Machine-learning estimates, not calculations

Compound  Symmetry  System  Method  Result
monoclinic Ga₂O₃  -  (Si(Ga) + P(Ga)) complex  estimated hybrid DFT (HSE06)  E_bind ((P(Ga)-Si(Ga))¹⁺ formed from P(Ga)⁰ + Si(Ga)¹⁺, positive means attraction) 0.21 eV
GaN  -  (Se(N) + C(N)) complex  surrogate hybrid DFT (HSE06)  E_bind ((C(N)-Se(N))¹⁺ formed from C(N)⁰ + Se(N)¹⁺, positive means attraction) 0.27 eV
rutile GeO2  P42/mnm  interstitial Cu next to interstitial O  ML-hybrid DFT (HSE06)  E_bind ((Cuᵢ-Oᵢ)¹⁺ formed from Cuᵢ¹⁺ + Oᵢ⁰, positive means attraction) 0.59 eV
rhombohedral LaAlO₃  R3̄c  (V(Al) + O(La)) complex  ML-predicted hybrid DFT (HSE06)  E_bind ((O(La)-V(Al))⁵⁻ formed from O(La)²⁻ + V(Al)³⁻, positive means attraction) -0.4 eV